Surrogate-model predictions

| formula | symmetry | system | functional | remark | result |
|---|---|---|---|---|---|
| HfZrO4 | Pc | Cd atom occupying a Zr site paired with Ti replacing a Hf atom, an ordered alloy | estimated HSE06 | - | complex binding energy, Cd_Zr(-2) + Ti_Hf(-1) → Cd_Zr–Ti_Hf(-3) -0.12 eV |
| HfO2 | Pca21 | single Be interstitial paired with the Si-on-O substitution at nearest-neighbour distance | ML-predicted HSE06 | - | binding energy with pair and constituents neutral 3.88 eV |
| 4H-SiC | P63mc | Au on C's site next to B on C's site | ML-estimated HSE06 | shallow levels aren't counted | 0/-1 level relative to the VBM 1.46 eV |
| wurtzite GaN | P63mc | complex of a F atom occupying a N site and substitutional S on the N sublattice | ML-estimated HSE06 | shallow levels aren't counted | transition level below conduction band (+3/+1) 1.26 eV |